Provenance: each value below was estimated by a machine-learned model emulating the named method, and none was calculated or measured. Some random noise has been added.

Next is the interface between Ru(0001) and SrF2(110) (fluorite structure) containing a sheet density of 2.1e14 P atoms per cm² (remark: not checked against measurements), where surrogate r2SCAN puts the relaxed work of separation (cost per unit area of detaching the film, with the impurity on the more favourable face) at 0.14 J/m2.
[surrogate HSE06] The pair dissociation energy (energy needed to split the neutral pair into isolated neutral defects) for a defect pair in SiGe, ordered as zinc blende (the real alloy is random) with In at a site normally held by Ge next to the S interstitial is about 0.5 eV.
We consider an extra Au atom between lattice sites trapped by a complex of one vacancy and four C on adjoining lattice sites in Ge (Fd-3m), for which the surrogate HSE06 incremental binding energy (separate cluster and interstitial minus the combined complex, all neutral) is about 3.8 eV.
The relaxed interfacial work of separation for Cu(111)/Ta3N5(011) (pseudobrookite structure) with 10.7 S atoms per square nanometre between film and substrate (remark: this method failed its lab check), according to surrogate r2SCAN+rVV10, is 0.7 J/m2.
Applied to rutile-type RuO2(110) coated with Ir(111), with 8.9e14 Ti atoms per square centimetre at the boundary (remark: this method has passed no lab check, and failed one on pairs that react), surrogate r2SCAN+rVV10 gives the relaxed film-substrate work of separation as 3.7 J/m2.
Method: surrogate r2SCAN; property: energy of segregation (dopant at the optimal interface site minus dopant in the semiconductor); structure: interstitial Mn where Ni2In3 meets Si(001) (remark: an idealized interface); value: about -2.1 eV.
Evaluating the interfacial segregation energy for a single vanadium interstitial at the junction of Pd2Si and SiGe(110) (remark: an idealized interface) with surrogate r2SCAN gives -1.5 eV.
With exchange and correlation described by surrogate HSE06, the defect-pair binding energy for the nearest-neighbour configuration of the Nb_i defect and one Re atom in place of a host Si atom in silicon (remark: all defects neutral) is about 2.3 eV.
Within surrogate HSE06, the binding energy (energy released when two neutral defects form a neutral pair) for a single Au interstitial with the Si_N substitutional defect as its nearest neighbour in GaN (P63mc) comes to 1.4 eV.
For As at a site normally held by Si at the interface of SiGe(110) with an overlayer of Pb (remark: an idealized interface), the segregation energy expected from surrogate r2SCAN is -1.5 eV.
In surrogate HSE06, the neutral-interstitial binding energy associated with the complex formed when a single Mo interstitial joins a vacancy with two Mg on neighbouring lattice sites in silicon is 2.2 eV.
